* a-Fe78Hf14P8 (at.%): ML-r²SCAN (remark: a learned potential made the glass) mass density 8.95 g/cm^3
* Sn3Hg3Mo4S10 (R3, No. 146): ML-r²SCAN+rVV10 (remark: without LO-TO splitting) ω_max(Γ) 418 cm-1
* Ba2Ag3SnBi4 (P-4m2, No. 115): ML-r²SCAN+rVV10 estimated band gap Eg 0.00 eV
* ThSi2N4 (P-3m1, No. 164), (0001) face: ML-r²SCAN E_vac − E_VBM 5.66 eV
* Ba2AlAsO6 (Fm-3m): ML-r²SCAN estimated band gap Eg 1.17 eV
* SnGe2Si (I-42d, No. 122): ML-r²SCAN static relative permittivity 16.6
* TaGa3 (P63/mmc, No. 194): ML-r²SCAN resistivity ρ at 300 K 32.8 μΩ cm
* YC2/H-terminated diamond (001): ML-r²SCAN with HSE06 band edges (remark: this method failed a lab check) φBn 3.96 eV
* Im-3m Nb(110) on P3121 AlPO4(0001): ML-r²SCAN+rVV10 with HSE06 band edges (remark: this method failed a lab check) φBn 2.65 eV
* Mg2Ni9Ge8 (P-31m, No. 162), neutral missing Ni atom, under nickel-rich conditions: ML-r²SCAN ΔEf 0.65 eV
* CuPd (110)/CaZrO3 (001) stack: ML-r²SCAN+rVV10 with HSE06 band edges φBn 2.34 eV
* Ca3AsN (C2/c, No. 15): ML-r²SCAN electronic contribution to the dielectric constant 7.11
* AgV(PO4)2 (C2/m, No. 12), neutral missing vanadium atom, under vanadium-rich conditions: ML-r²SCAN+rVV10 ΔEf 12.72 eV
* InxGa1−xP (x = 0.25)/Si1−xGex (x = 0.96875) heterojunction (substrate: GaAs0.125P0.875(001)): ML-HSE06 + spin-orbit coupling (remark: this method failed a lab check) band offset CBM(Si0.03125Ge0.96875) − CBM(In0.25Ga0.75P) -0.25 eV
* melt-quenched amorphous Ge0.71Sr0.29O0.95N0.51: ML-HSE06 (remark: a learned potential made the glass) estimated E_gap (incl. tail states) 3.52 eV
* amorphous Si73Hf24Zr3 oxide: ML-r²SCAN with HSE06's shift (remark: a learned potential made the glass; this method failed a lab check) estimated band gap energy by the Tauc method 6.18 eV